Machine-learning estimates, not calculations

With ML-estimated r²SCAN+rVV10, we obtain for a K2SiF6 (111)/hexagonal GaN (0001)B stack a work of separation of 0.69 J/m².

Calculations on Pm-3m CoAl(110) on Im-3m V(110) with ML-estimated r²SCAN+rVV10 yield a work of separation of 4.74 J/m².

With ML-estimated r²SCAN+rVV10, we obtain for P63/mmc Pt2Si3(0001) on R-3m RbErO2(10-14) (remark: this method failed a lab check: work of separation) a work of separation of 1.45 J/m².

Calculations on a ZnIn2Te4 (100)/AlSb (100) stack with ML-estimated r²SCAN+rVV10 yield a work of separation of 1.05 J/m².